SnRuAsO6 (space group P-31c); ML-r²SCAN+U; average volume per atom: 10.8 Å3/atom
Cu6CoSnS8 (space group F-43m); ML-r²SCAN; tensile modulus: 71 GPa
MnB5 (space group Pmma); ML-r²SCAN; ρλ: 33.9 ×10⁻¹⁶ Ω m²
BaLa2In6 (space group P6/mmm); ML-r²SCAN; bandwidth of hyperbolic dispersion: 0.000 eV
Y8Zn3CdSb16 (space group Fmm2); ML-r²SCAN+rVV10; SOC-corrected cohesive energy: 3.81 eV/atom
Ca6NiRu2O12 (space group C2/m); ML-r²SCAN+U; maximum spin moment within an atomic sphere: 1.66 μ_B
CaZr2SnS7 (space group Cm); ML-r²SCAN; polaron binding energy E_pol (electron): 57 meV
SrLaY3Pb3O10 (space group I-4); ML-r²SCAN and HSE06; maximum effective transverse piezoelectric coefficient e31,f: 0.95 C/m²
NdMnAlSn7O19 (space group P-1); ML-r²SCAN+U; C13: 128 GPa
CrSbS (space group P2_13); ML-r²SCAN and HSE06; highest infrared intensity among the vibrational modes: 265 km/mol
Ba3CuTiO6 (space group C2/c); ML-r²SCAN and HSE06; wavenumber ν̃ of the most intense IR line: 318 cm⁻¹
In2Te2H2O7F2 (space group P31m); ML-r²SCAN; C44: 17.2 GPa